Learned estimates of DFT results (not first-principles results)

F-43m CdSe(110)/Pbam PbZrO3(001) heterostructure, lattice match 2; ML-r2SCAN+rVV10 with HSE06 band edges; valence-band edge of the film above that of the substrate 1.00 eV
V2MoRh9 (space group R3m), (0001) surface; ML-r²SCAN; electron work function 4.95 eV
YIr/ZnTe(110) interface; ML-r²SCAN; interface energy E_int -0.29 J/m²
Sc5LaN4 (space group R-3m, #166); ML-HSE; predicted E_gap 0.00 eV
LuV6S8 (space group P2/c, #13), point defect Sn(S), growth conditions most conducive to defect formation; ML-r2SCAN+rVV10 with HSE06 band edges (remark: further charges may be stable); formation energy with the Fermi level at midgap 2.54 eV
CaSc2TiS6 (space group R3, #146), point defect Ti(Sc), growth conditions most conducive to defect formation; ML-r2SCAN with HSE06 band edges (remark: further charges may be stable); formation energy with the Fermi level at midgap -0.31 eV
amorphous Ge29Si12Sb11S33Te15; an ML model of a learned potential; density ρ 3.80 g/cm^3
Sc3InSe6 (space group Fdd2), (010) surface, from the bulk band edges; ML-HSE; VBM depth below vacuum 6.22 eV
Co2P on O-terminated diamond(110); ML-r2SCAN with HSE06 band edges (remark: this method failed a lab check); n-SBH 3.64 eV
La4ReCu2Si3HBr (space group P3m1, #156); ML-r²SCAN; formation enthalpy -0.81 eV atom⁻¹
Mg3GeTe4 (space group I-42m, #121); ML-r2SCAN+rVV10; CBM effective mass 0.54 m_0
SrHf2Mg9 (space group P1, #1); ML-r²SCAN; rigidity modulus 23.9 GPa
PbMg18Hg17S36 (space group C2); ML-G0W0 with spin-orbit coupling; predicted E_gap 1.90 eV
In2Fe2CuBiO8 (space group P-1); ML-r2SCAN+U; effective hole mass 7.3 m_0
Nd2SrC (space group C2/m, #12); ML-r2SCAN+rVV10; formation enthalpy -0.15 eV atom⁻¹
β-Al0.25In0.25Ga1.5O3/β-Al0.5In0.5GaO3 on β-Ga2O3(−201); an ML model of a dielectric-dependent hybrid + spin-orbit coupling (remark: this method failed a lab check); valence-band edge of the first layer above that of the second layer -0.29 eV
amorphous Ta0.7La0.3O2.2/InAlAs2; ML-r2SCAN with hybrid band edges (remark: a learned potential made the glass; this method failed a lab check); conduction-edge offset (insulator relative to the semiconductor) 1.32 eV
amorphous 78Ta2O5–22Al2O3 (mol%); ML-r²SCAN (remark: a learned potential made the glass); static relative permittivity 15.1
Ba2ZrSnTi2O10 (space group Pna21, #33); ML-HSE; ε∞ 4.21
H31C31N3O6 (space group P-1); ML-r2SCAN+rVV10; effective hole mass 13.6 m_0
K2InF6 (space group P-3m1, #164); ML-r²SCAN (remark: without LO-TO splitting); top zone-centre optical mode 529 cm⁻¹
NaAg2In5 (space group Immm, #71); ML-r²SCAN; unscreened plasma frequency 6.07 eV
TeRu2O5 (space group Pbcn, #60); ML-r2SCAN+rVV10; predicted E_gap 0.00 eV
CaSr2N2 (space group P-3m1); ML-r2SCAN, quasi-harmonic to first order; r2SCAN-calculated average linear thermal expansivity at room temperature 14.7 ×10⁻⁶ K⁻¹
Pd4Ga5 (301) surface (space group I4/mmm, #139); ML-RPBE; adsorption energy of atomic oxygen at the GGA-RPBE level 0.42 eV
amorphous In0.93Sr0.07O0.658N0.538; ML-r2SCAN+rVV10 (remark: a learned potential made the glass); energy of formation from the elements -1.04 eV atom⁻¹
NiAl(110)/MgF2(110); ML-r2SCAN+rVV10 with HSE06 band edges; n-SBH 2.72 eV
film of Cu3Lu on amorphous HfO2; ML-r²SCAN (remark: a learned potential made the glass); unrelaxed work of separation 2.77 J/m²
HfOTe (001) surface (space group P4/nmm, #129); ML-r2SCAN+rVV10; VBM depth below vacuum 5.38 eV
Pd(001)/BaSO4(100); ML-r2SCAN+rVV10 (remark: this method failed a lab check); interfacial work of separation 0.61 J/m²
amorphous 57.1HfO2–26.4Nb2O5–12.9Ta2O5–3.6Y2O3 (mol%); ML-r2SCAN+rVV10 (remark: a learned potential made the glass); density ρ 6.85 g/cm^3
amorphous Al0.7Dy0.3O1.29N0.14/GaN; ML-r2SCAN with hybrid band edges (remark: a learned potential made the glass; this method failed a lab check; 4f levels left out); conduction-edge offset (insulator relative to the semiconductor) 1.99 eV